ML-r2SCAN predicts that a neutral Rb vacancy in CsRbAuH3 (P6_3/mmc, #194) (in the rubidium-rich limit) has an energy of formation of 2.35 eV.
ML-r2SCAN+rVV10 predicts that a neutral S vacancy in Bi2Te2S (R-3m, #166) (in the sulfur-rich limit) has an energy of formation of 2.27 eV.
ML-r2SCAN gives a neutral Sc vacancy in Bi2Mn3ScS8 (C2/m, #12) (in the scandium-rich limit) an energy of formation of 6.80 eV.
ML-r2SCAN predicts that a neutral Te vacancy in V5Te4 (I4/m, #87) (in the tellurium-rich limit) has an energy of formation of 3.31 eV.